Properties predicted by machine learning (not simulated directly)

83CaO-17In2O3 glass (mol%); ML-r2SCAN+rVV10 (remark: a learned potential made the glass); formation energy: -2.60 eV/atom
35.3Ta2O5-33.1ZrO2-15Al2O3-16.5HfO2 glass (mol%); ML-r2SCAN+rVV10 (remark: a learned potential made the glass); formation energy: -3.26 eV/atom
Si10Ge90 glass; ML-r2SCAN+rVV10 (remark: a learned potential made the glass); formation energy: 0.20 eV/atom
Si0.65B0.35O0.819N0.67 glass; ML-r2SCAN+rVV10 (remark: a learned potential made the glass); formation energy: -1.91 eV/atom